Calculated results with some random noise added

Crystal; System; Theory; Binding energy with the Fermi level at mid-gap [eV]
monoclinic HfO2; nearest-neighbor pair of a Ti atom occupying a Hf site and Sn at a Hf site; approximate HSE06; 0.25